Sr4BrSn3 in Pmm2; ML-r2SCAN; elastic modulus c12: 22 GPa
Sc6Mo5Ir in Immm; ML-r2SCAN; elastic modulus c12: 103 GPa
CoRh3Bi8 in P4/mmm; ML-r2SCAN; elastic modulus c12: 66 GPa
TiCrIr2B2 in P-62m; ML-r2SCAN; elastic modulus c12: 173 GPa
La2ZnPdO6 in R3; ML-r2SCAN; elastic modulus c12: 141 GPa
CaMnSO6 in P312; ML-r2SCAN+U and HSE06; elastic modulus c12: 114 GPa
Eu2Y6Ni22As9P9 in P-4m2; ML-r2SCAN; elastic modulus c12: 87 GPa
Lu3LaPt in C2/m; ML-r2SCAN; elastic modulus c12: 36 GPa
Sn16P24Pd7S in C2/m; ML-r2SCAN; elastic modulus c12: 53 GPa
Sc6IrAl5 in Cmmm; ML-r2SCAN; elastic modulus c12: 16 GPa
MgSnAs2 in I-42d; ML-r2SCAN+rVV10; elastic modulus c12: 46 GPa
Mo2Pd9Au in P4/mmm; ML-r2SCAN; elastic modulus c12: 166 GPa
Y8GeSi3Se4 in R-3m; ML-r2SCAN; elastic modulus c12: 34 GPa
Sr6In4Ga9Si2Pt13 in R3m; ML-r2SCAN; elastic modulus c12: 79 GPa
HfTaTe6Pd in I4mm; ML-r2SCAN+rVV10; elastic modulus c12: 29 GPa
Ti4ZnGa4Ir3 in Cmmm; ML-r2SCAN; elastic modulus c12: 115 GPa
SmNi12B6 in R-3m; ML-r2SCAN; elastic modulus c12: 150 GPa
TlZr4Te5 in P-6m2; ML-r2SCAN; elastic modulus c12: 43 GPa
Ba2MgRhO6 in Fm-3m; ML-r2SCAN; elastic modulus c12: 86 GPa
Zr4Mn3Ir in Pmm2; ML-r2SCAN; elastic modulus c12: 74 GPa
ErFe6CoNi12Ge9 in P-3m1; ML-r2SCAN; elastic modulus c12: 132 GPa
ZrNbSbO6 in P-1; ML-r2SCAN; elastic modulus c12: 86 GPa
Sr3Ag4Zn2 in C2/m; ML-r2SCAN; elastic modulus c12: 35 GPa
Ti3RhPd2 in Pmmm; ML-r2SCAN; elastic modulus c12: 134 GPa